Crystal, Symmetry, Functional, Result
N5NbTi4, #87, "ML-r2SCAN, quasi-harmonic to first order", mean linear thermal expansion coefficient at 300 K from r2SCAN 8 ×10⁻⁶ K⁻¹
Mg4MnN4, #62, ML-HSE06, estimated energy band gap 1.5 eV
C7H12TiGe5S3, P-1, ML-r2SCAN+rVV10, me* 6 mₑ
LaNi2Zn2, I4/mmm, ML-r2SCAN, heat of formation -0.3 eV atom⁻¹